Machine-learning estimates, not calculations

The nearest-neighbour configuration of the Be_i defect and the Co_i defect in alpha-Al2O3 [R-3c] was studied in ML-estimated HSE06, where its association energy for Be_i(0) + Co_i(0) → Be_i–Co_i(0) equals 0.93 eV.
Be replacing a Zn atom next to a Cl_i interstitial in zinc-blende ZnSe [F-43m] was studied in estimated HSE06, where its defect-pair binding energy for Be_Zn(0) + Cl_i(+1) → Be_Zn–Cl_i(+1) equals 0.41 eV.
S occupying one O site adjacent to one Na atom in place of a host Si atom in alpha-quartz SiO2 was studied in ML-estimated HSE06, where its binding energy associated with Na_Si(+1) + S_O(+1) → Na_Si–S_O(+2) equals 6.71 eV.
Ca at a site normally held by Ga adjacent to Hf substituting for In in InGaZnO4 [P2/m] (an ordered alloy) was studied in ML-predicted HSE06, where its binding energy at E_F = the conduction band's bottom equals 0.44 eV.